Calculated results with some random noise added

With approximate DFT (r2SCAN), we obtain for Ag_{i} migration in corundum Al2O3 in R-3c (q = +2, unpaired electrons: 1) an energy barrier for three-dimensional migration of 2.11 eV.